Within ML-r2SCAN with HSE06 band edges, a film of CrB on InGaAs₂(110) (remark: this method failed a lab check) is found to have an electron barrier height of -0.27 eV.